Machine-learning estimates, not calculations

We ran estimated r²SCAN+rVV10 on a film of PtSi(011) on YSb(100) and found that its interfacial work of separation is 1.35 J/m2.

When a film of NbRu(111) on NaInSe2(10-14) is calculated with estimated r²SCAN+rVV10 (remark: this method failed a lab check: work of separation), the interfacial work of separation is 2.14 J/m2.

We ran estimated r²SCAN+rVV10 on I4/mmm TiAl3(001) on Fm-3m LaBi(100) and found that its interfacial work of separation is 1.56 J/m2.

When the Cu3Au(111)/NbN(110) interface is calculated with estimated r²SCAN+rVV10 (remark: this method has passed no lab check, and failed one on pairs that react), the interfacial work of separation is 2.85 J/m2.

When a film of FeSn(10-10) on CaCd2As2(10-11) is calculated with estimated r²SCAN+rVV10 (remark: this method failed a lab check: work of separation), the interfacial work of separation is 0.84 J/m2.

We ran estimated r²SCAN+rVV10 on a film of Fe(110) on Mn2Au(001) and found that its interfacial work of separation is 4.13 J/m2.

When Cmmm BiTi8O7(010) on Cmcm CaAg(111) is calculated with estimated r²SCAN+rVV10, the interfacial work of separation is 1.49 J/m2.

We ran estimated r²SCAN+rVV10 on a film of Bi4O7(010) on LaNbO4(22-1) and found that its interfacial work of separation is 0.89 J/m2.

We ran estimated r²SCAN+rVV10 on a film of PtTe2(0001) on Nb2Se3(10-1) and found that its interfacial work of separation is 0.39 J/m2.

When a film of Th(111) on RuSb2(010) is calculated with estimated r²SCAN+rVV10 (remark: this method failed a lab check: work of separation), the interfacial work of separation is 2.46 J/m2.

When a film of HfSe2(0001) on MgI2(0001) is calculated with estimated r²SCAN+rVV10, the interfacial work of separation is 0.21 J/m2.

We ran estimated r²SCAN+rVV10 on P6/mmm TaB2(10-11) on P-3m1 SrMg2Bi2(0001) (remark: this method failed a lab check: work of separation) and found that its interfacial work of separation is 1.33 J/m2.